Estimates, from a fitted model

Each compound, then its ML-estimated volume per atom [Å³]
K0.03Na0.97C, 18.4
ZrIn2Cu, 19.3
SmRbSiS4, 26
Fe4H6Se3N8O8, 12.9
AlAuO3 (R-3c), 10.4
CaH8P2S2C2O4, 12.7
Y4As6O21 (I213), 13.0
H2SrCBrO, 15.4